Sr₃LaY₂In₂Cu (Amm2, no. 38); ML-r²SCAN; rigidity modulus: 18 GPa
amorphous La53Si40Mg7 oxide; ML-r²SCAN (remark: a learned potential made the glass); predicted band gap E_g including band-tail states: 4.5 eV
InAlAs (37.5% In)–In₀.₃₁₂₅Al₀.₆₈₇₅As₀.₈₁₂₅Sb₀.₁₈₇₅ heterointerface on GaSb(001); ML-HSE06 with spin–orbit coupling (remark: this method failed a lab check); electron barrier from In₀.₃₇₅Al₀.₆₂₅As into In₀.₃₁₂₅Al₀.₆₈₇₅As₀.₈₁₂₅Sb₀.₁₈₇₅: 0.1 eV
SrCuAs (10-12) covered by Pt₃Ge (101); ML-r²SCAN+rVV10 with HSE06 band edges (remark: this method failed a lab check); electron Schottky barrier: 0.6 eV
Fr2NaAsF6 (Fm-3m), at 300 K; ML-r²SCAN; κ_lat without phonon-isotope scattering: 1.1 W/mK
potassium indium double tungstate (KInW₂O₈) (P2/c, no. 13); ML-HSE06 (remark: without LO-TO splitting); top zone-centre optical mode: 982 cm⁻¹
glassy Zr₂₁.₃Hf₈Ge₄O₆₆.₇; ML-r²SCAN+rVV10 (remark: a learned potential made the glass); Young's modulus (Y): 134 GPa
VNi5Ga4 (P4/mmm); ML-r²SCAN; resistivity ρ at 300 K: 22 μΩ cm
glassy GeSbTeS (atomic ratio Ge:Sb:Te:S = 8:20:35:37); ML-r²SCAN with HSE06's shift (remark: a learned potential made the glass; this method failed a lab check); predicted Tauc bandgap E_g: 0.9 eV
amorphous Si49B37Al14 oxynitride with 22% N; ML-r²SCAN with HSE06's shift (remark: a learned potential made the glass; this method failed a lab check); predicted Tauc bandgap E_g: 5.8 eV
amorphous Al56Si18B14Hf12 oxide; ML-r²SCAN+rVV10 (remark: a learned potential made the glass); formation energy: -3.1 eV/atom
TaNbNO2F3 (Pnma); ML-r²SCAN+rVV10; hole mass: 1.4 m₀
PtAgBi₆(10-11) surface (R-3, no. 148); ML-r²SCAN+rVV10; WF: 4.2 eV
Ag2Rh2SeS3 (P-1); ML-r²SCAN; hole mass: 1.3 m₀
Nb₀.₈Y₀.₂Se₂.₃ in contact with gallium nitride; ML-r²SCAN with hybrid band edges (remark: a learned potential made the glass; this method failed a lab check); electron barrier from GaN into Nb₀.₈Y₀.₂Se₂.₃: 0.8 eV
Pt₃Sn (111)/monolayer gallium telluride contact; ML-r²SCAN+rVV10; work of adhesion W_adh for rigid separation: 0.9 J/m^2
InAlAs (56.25% In)–aluminum arsenide heterointerface on GaAs₀.₈₇₅Sb₀.₁₂₅(001); ML-HSE06 with spin–orbit coupling (remark: this method failed a lab check); hole barrier from In₀.₅₆₂₅Al₀.₄₃₇₅As into AlAs: 0.4 eV
glassy Ti₂₁.₉Ta₅.₁Nb₄.₈O₆₈.₃; ML-r²SCAN+rVV10 (remark: a learned potential made the glass); density: 4.8 g/cm^3
glassy GeAsTeSe (atomic ratio Ge:As:Te:Se = 11:34:25:30); ML-r²SCAN+D3 (remark: a learned potential made the glass); formation energy: 0.0 eV/atom
face-centered cubic palladium, dilute Mg impurity; ML-r²SCAN; impurity solution energy relative to its pure element: -2.2 eV
potassium zinc fluoride (110)/beryllium aluminate (101); ML-r²SCAN+rVV10 with HSE06 band edges; hole barrier from KZnF₃ into BeAl₂O₄: -0.9 eV
zirconium dialuminide (ZrAl₂) (P-1, no. 2); ML-PBE0; predicted energy gap: 0.1 eV
calcium metaborate (001)/zinc selenide (110); ML-r²SCAN+rVV10 with HSE06 band edges; hole barrier from CaB₂O₄ into ZnSe: -2.2 eV
Er(OH)Se (P2₁/m, no. 11); ML-r²SCAN+rVV10; enthalpy of formation: -2.2 eV/atom